InxAl1−xAs (x = 0.8125)/In0.6875Al0.3125As0.1875Sb0.8125 heterostructure on GaSb(001); ML-HSE06 + spin-orbit coupling (remark: this method failed a lab check); valence band offset ΔE_v (positive if lower in In0.6875Al0.3125As0.1875Sb0.8125) -0.60 eV